Estimates, from a fitted model

For each compound: ML-estimated Debye characteristic temperature [K]; ML-estimated volume per atom [Å^3]
AgIr2: 310, 15.0
tetragonal BaIn2Rh2 (space group P4/nmm): 200, 23
triclinic Au11Bi9Ga6 (space group P-1): 140, 23
Ce6RuPd: 140, 29
Sm5Zr3O13 (space group P63/m): 440, 14.1
Pd1.936Ag0.1Cu1.26Sn0.704 (space group Pm-3m): 270, 14.7
Ca3Cu8Si4: 360, 16.0
LaSi4: 410, 19.9
Ir0.58Rh0.36Se1.85S0.15: 250, 18.6
PdGe0.96Si0.04: 300, 15.8
LaAg0.11Au0.89Sb2 (space group P4/nmm): 220, 26
Ge3NSr: 300, 19.3
Sr3Y3In5SiO13: 340, 15.9
CeSb12Pd4: 220, 25
FePt2: 290, 14.3
Co3In9Pd2: 250, 19.0